crystal & symmetry & case & theory & ionization energy [eV] \\
\hline
Sr$_8$V$_6$O$_{19}$(011) surface & C2 & from the bulk band edges & ML-r2SCAN+U & 3.28 \\
CaZnS$_2$(010) surface & Cm & from the bulk band edges & ML-HSE06 & 5.64 \\
Ru2WSe6 & R3 & (0001) surface, from the bulk band edges & ML-HSE06 & 5.44 \\
Sr$_2$CeZnS$_5$(010) surface & Cmc2$_1$ & from the bulk band edges & ML-HSE06 & 6.55 \\
Li$_2$C$_2$O$_4$·10H$_2$O(1$\bar{3}$1) surface & P$\bar{1}$ & from the bulk band edges & ML-r2SCAN & 6.09 \\
Cs6Sr2Rh3O10 & P-1 & (14-1) surface, from the bulk band edges & ML-r2SCAN & 2.45 \\
CaBe(CO$_3$)$_2$(010) surface & Pc & from the bulk band edges & ML-r2SCAN & 7.40 \\
In$_2$ScN$_3$(10$\bar{1}$0) surface & P$\bar{3}$m1 & from the bulk band edges & ML-HSE06 & 5.69 \\
In15VSe16S8 & Cm & (001) surface, from the bulk band edges & ML-r2SCAN+rVV10 & 5.84 \\
ZnCdS$_2$(100) surface & Pna2$_1$ & from the bulk band edges & ML-HSE06 & 6.71 \\
Te$_5$Br$_6$Cl$_4$(112) surface & P4$_2$/mcm & from the bulk band edges & ML-HSE06 & 6.49 \\
C$_9$H$_{10}$RhNO$_3$(10$\bar{1}$) surface & P2$_1$ & from the bulk band edges & ML-HSE06 & 5.72 \\